Estimates, from a fitted model

The material of interest, UMg, has an ML-estimated enthalpy of formation of 0.05 eV/atom.
The material of interest, U2Y6Li4Si7O31, has an ML-estimated enthalpy of formation of -3.4 eV/atom.